SrY2Au2 (P4/mbm, tetragonal)
functional: ML-r2SCAN
plasma frequency: 2.83 eV

TiZr3Mn (P-1, triclinic)
functional: ML-r2SCAN
plasma frequency: 2.12 eV